Machine-learning estimates for possibly hypothetical materials (not simulated directly)

ML-r2SCAN predicts that the (331) face of IrCuBe2 intermetallic (space group Fm-3m, No. 225) has a work function of 4.84 eV.